Estimates, from a fitted model

ML-estimated fusion temperature [K]:
AgF<sub>2</sub>SeY | 1404
S<sub>4</sub>VY | 1393
TeAl2 | 1176
CrGeNi | 1302
Hf<sub>3</sub>In<sub>7</sub> | 1356
H<sub>2</sub>O<sub>4</sub>Si | 526
Br<sub>12</sub>IK<sub>6</sub>LiNd<sub>2</sub> | 846
F<sub>15</sub>IS<sub>3</sub> | 191
Br3Rh | 730
NiRh<sub>2</sub>Si | 1649
Cs<sub>1.57</sub>Rb<sub>0.43</sub> | 318
Br<sub>5</sub>Y | 542
Rb4NaGe2F13 | 883
BrN | 237
TaI5 | 659
CsSe | 890
Ho<sub>3</sub>P<sub>4</sub>Pd<sub>4</sub> | 1812
CuGaP<sub>2</sub>S<sub>6</sub> | 884
LiTm | 942
Sr<sub>2</sub>Zn<sub>17</sub> | 1043
BRh<sub>4</sub> | 1685
Ho6Hf3Mo2Se19 | 1678
AsCuZn | 1066
Ca8Al4Ge7 | 1379